Surrogate-model predictions

Task: estimate the surrogate HSE06 result for a Ni–Ge defect pair (Niᵢ–Ge_Mg) in magnesium monoxide [Fm3̄m].
Answer: pair binding energy (positive = bound) for Ge_Mg⁺² + Niᵢ⁺² ⇌ (Ge_Mg-Niᵢ)⁺⁴ -1.65 eV

Q: What does estimated HSE06 give for Mo on Ge's site next to Sc on Ge's site in α-quartz GeO2 [P3121]?
A: The pair binding energy (positive = bound) for Mo_Ge⁺² + Sc_Ge⁻¹ ⇌ (Mo_Ge-Sc_Ge)⁺¹ is 1.87 eV.

Q: What does ML-estimated HSE06 give for an O–Ca defect pair (Oᵢ–Ca_Al) in alpha-aluminium oxide [R3̄c]?
A: The pair binding energy (positive = bound) for Ca_Al⁰ + Oᵢ⁺¹ ⇌ (Ca_Al-Oᵢ)⁺¹ is 1.24 eV.

Task: estimate the ML-HSE06 result for Se on As's site next to interstitial N in zinc-blende GaAs [F-43m].
Answer: pair binding energy (positive = bound) for Se_As⁺¹ + Nᵢ⁰ ⇌ (Se_As-Nᵢ)⁺¹ 0.13 eV

Q: What does ML-estimated HSE06 give for a Lu–In defect pair (Lu_Hf–In_Hf) in ferroelectric orthorhombic hafnium dioxide?
A: The pair binding energy (positive = bound) for Fermi level in the middle of the gap is -0.15 eV.

Task: estimate the surrogate HSE06 result for Bi on Ge's site next to Co on Ge's site in diamond-cubic Ge [Fd-3m].
Answer: pair binding energy (positive = bound) for Bi_Ge⁺¹ + Co_Ge⁻¹ ⇌ (Bi_Ge-Co_Ge)⁰ 0.58 eV

Task: estimate the ML-HSE06 result for a W–Nb defect pair (W_Mo–Nb_Mo) in 2H-molybdenum(IV) sulfide.
Answer: pair binding energy (positive = bound) for Fermi level at the valence band maximum -0.13 eV

Q: What does ML-HSE06 give for Al on Ga's site next to Y on Ga's site in wurtzite GaN [P63mc]?
A: The pair binding energy (positive = bound) for Fermi level at the conduction band minimum is 0.03 eV.

Q: What does ML-HSE06 give for a Zr–I defect pair (Zr_In–I_O) in bixbyite indium sesquioxide [Ia3̄]?
A: The pair binding energy (positive = bound) for I_O⁺³ + Zr_In⁺¹ ⇌ (I_O-Zr_In)⁺⁴ is -0.96 eV.

Q: What does ML-predicted HSE06 give for a F–Cl defect pair (Fᵢ–Clᵢ) in hexagonal boron nitride?
A: The pair binding energy (positive = bound) for Clᵢ⁻¹ + Fᵢ⁻¹ ⇌ (Clᵢ-Fᵢ)⁻² is 0.1 eV.

Task: estimate the estimated HSE06 result for a N–Li defect pair (N_O–Li_Cu) in cuprite (dicopper oxide).
Answer: pair binding energy (positive = bound) for neutral defects 0.13 eV

Task: estimate the ML-HSE06 result for a Cu–Ti defect pair (Cuᵢ–Ti_Zr) in monoclinic zirconium oxide.
Answer: pair binding energy (positive = bound) for Ti_Zr⁰ + Cuᵢ⁺³ ⇌ (Ti_Zr-Cuᵢ)⁺³ 0.53 eV